Surrogate-model predictions

{"formula": "ferroelectric orthorhombic HfO2", "case": "complex of oxygen at a hafnium site and interstitial oxygen", "xc": "ML-estimated HSE06", "Fermi-level-dependent binding energy at mid-gap [eV]": 1.83}
{"formula": "diamond-cubic Ge", "sg": "Fd-3m", "case": "1NN complex of I on the Ge sublattice with the S-on-Ge substitution", "xc": "surrogate HSE06", "fixed-charge binding energy for I_Ge(+1) + S_Ge(0) → I_Ge–S_Ge(+1) [eV]": 2.05}
{"formula": "θ-Al2O3", "case": "C on O's site next to interstitial Cr", "xc": "ML-HSE06", "pair binding energy for a Fermi level at the conduction band's bottom [eV]": 0.9}
{"formula": "α-quartz GeO2", "sg": "P3121, trigonal", "case": "chlorine substitutional on oxygen paired with vanadium at an interstitial site", "xc": "surrogate HSE06", "remark": "shallow levels aren't counted", "(+1/0) charge transition level above the VBM [eV]": 4.32}
{"formula": "zinc-blende SiGe", "case": "nearest-neighbour configuration of one P atom in place of a host Ge atom and substitutional As on the Ge site, an ordered alloy", "xc": "estimated HSE06", "pair binding energy at total charge +2 [eV]": -0.33}
{"formula": "zinc-blende InP", "sg": "F-43m", "case": "Mg substituting for In adjacent to the Mo_In substitutional defect", "xc": "surrogate HSE06", "binding energy (positive if they attract) (Mg_In(-1) + Mo_In(+2) → Mg_In–Mo_In(+1)) [eV]": 0.54}
{"formula": "hexagonal La2O3", "sg": "P-3m1", "case": "single N atom replacing O adjacent to F at an interstitial site", "xc": "ML-HSE06", "neutral-state association energy [eV]": 1.71}
{"formula": "4H-SiC", "case": "complex of Sn substituting for C and the B_Si substitutional defect at nearest-neighbour separation", "xc": "ML-predicted HSE06", "binding energy (attraction positive) for B_Si(0) + Sn_C(+1) → B_Si–Sn_C(+1) [eV]": 2.89}
{"formula": "rutile SnO2", "case": "single Mg atom replacing Sn paired with the N_O substitutional defect at nearest-neighbour distance", "xc": "ML-predicted HSE06", "charge-conserving binding energy for Mg_Sn(-1) + N_O(+4) → Mg_Sn–N_O(+3) [eV]": 4.15}
{"formula": "Au", "case": "vacancy-assisted Ga on Au sites (with V_Au), fcc", "xc": "ML-estimated r2SCAN", "activation energy for migration [eV]": 0.56}
{"formula": "rhombohedral LaAlO3", "sg": "R-3c", "case": "1NN complex of one Y atom in place of a host La atom with a single C atom replacing O", "xc": "surrogate HSE06", "remark": "shallow levels aren't counted", "-1/-2 level below the conduction band minimum [eV]": 1.9}
{"formula": "cuprite (Cu2O)", "case": "Hf_Cu-Si_Cu pair", "xc": "surrogate HSE06", "neutral-state association energy [eV]": 0.9}
{"formula": "crystalline InGaZnO4, with Ga and Zn ordered in rows", "case": "Al at a Zn site next to Fe on the Zn site", "xc": "ML-estimated HSE06", "complex binding energy with E_F at the valence band's top [eV]": -0.33}
{"formula": "β-Si3N4", "sg": "P63/m", "case": "Na interstitial and Se occupying one N site on neighbouring sites", "xc": "ML-HSE06", "binding energy (positive if they attract) (Fermi level at the valence band's top) [eV]": -0.53}
{"formula": "B4 ZnO", "case": "As-on-O substitution and one Cl atom in place of a host O atom on neighbouring sites", "xc": "estimated HSE06", "binding energy (positive if they attract) (Fermi level at the valence band's top) [eV]": -0.64}
{"formula": "β-Ga2O3", "case": "single As atom replacing Ga and the K_i defect on neighbouring sites", "xc": "ML-predicted HSE06", "complex binding energy, As_Ga(0) + K_i(+1) → As_Ga–K_i(+1) [eV]": 0.21}